Values estimated by a neural network for materials that may not exist

[ML-r²SCAN] film of Lu3Ca on a-ZrO2 (remark: a learned potential made the glass; this method failed a lab check): effective work function = 3.55 eV
[ML-r²SCAN] crystalline NbC on amorphous HfSiO4 with 7 O/nm² between them (remark: a learned potential made the glass; this method failed a lab check): effective work function = 4.47 eV
[ML-r²SCAN] film of AgBa on a-HfO2 (remark: a learned potential made the glass; this method failed a lab check): effective work function = 3.27 eV
[ML-r²SCAN] film of Fe3Cu on a-HfO2 (remark: a learned potential made the glass; this method failed a lab check): effective work function = 4.09 eV
[ML-r²SCAN] film of Hf3Lu on a-ZrO2, interfacial oxygen 7 nm⁻² (remark: a learned potential made the glass; this method failed a lab check): effective work function = 3.51 eV
[ML-r²SCAN] film of Mo3Cr on a-ZrO2 (remark: a learned potential made the glass; this method failed a lab check): effective work function = 4.00 eV
[ML-r²SCAN] film of WMg on a-Al2O3 (remark: a learned potential made the glass; this method failed a lab check): effective work function = 3.39 eV
[ML-r²SCAN] film of crystalline Zr3SnC4 on a-Al2O3 (remark: a learned potential made the glass; this method failed a lab check): effective work function = 3.96 eV
[ML-r²SCAN] film of crystalline Zr3Mo on a-SiO2 (remark: a learned potential made the glass; this method failed a lab check): effective work function = 3.58 eV
[ML-r²SCAN] film of MoTa on a-ZrO2 (remark: a learned potential made the glass; this method failed a lab check): effective work function = 3.97 eV
[ML-r²SCAN] Hf3Mo on amorphous ZrO2 (remark: a learned potential made the glass; this method failed a lab check): effective work function = 3.70 eV
[ML-r²SCAN] film of largely disordered Pt3Sr on a-Al2O3 (remark: a learned potential made the glass; this method failed a lab check): effective work function = 4.06 eV
[ML-r²SCAN] film of V3Co on a-HfO2 (remark: a learned potential made the glass; this method failed a lab check): effective work function = 3.84 eV
[ML-r²SCAN] film of Ba3Ir on a-Al2O3 (remark: a learned potential made the glass; this method failed a lab check): effective work function = 3.24 eV
[ML-r²SCAN] film of largely disordered Zn3Os on a-Al2O3 (remark: a learned potential made the glass; this method failed a lab check): effective work function = 4.02 eV
[ML-r²SCAN] film of crystalline Mo3TaC4 on a-HfO2 (remark: a learned potential made the glass; this method failed a lab check): effective work function = 4.26 eV
[ML-r²SCAN] film of crystalline Hf3TiC4 on a-ZrO2 (remark: a learned potential made the glass; this method failed a lab check): effective work function = 4.57 eV
[ML-r²SCAN] film of Ni3Ta on a-HfO2 (remark: a learned potential made the glass; this method failed a lab check): effective work function = 4.10 eV
[ML-r²SCAN] film of ScZn on a-ZrO2 (remark: a learned potential made the glass; this method failed a lab check): effective work function = 3.64 eV
[ML-r²SCAN] crystalline TaZrN2 on amorphous Al2O3 (remark: a learned potential made the glass; this method failed a lab check): effective work function = 4.53 eV
[ML-r²SCAN] Cr3Mg on amorphous ZrO2 (remark: a learned potential made the glass; this method failed a lab check): effective work function = 3.61 eV
[ML-r²SCAN] film of TcMo on a-ZrO2 (remark: a learned potential made the glass; this method failed a lab check): effective work function = 4.10 eV
[ML-r²SCAN] film of crystalline ZrC on a-Al2O3 (remark: a learned potential made the glass; this method failed a lab check): effective work function = 4.32 eV
[ML-r²SCAN] film of Ti3V on a-HfO2, interfacial oxygen 2 nm⁻² (remark: a learned potential made the glass; this method failed a lab check): effective work function = 3.61 eV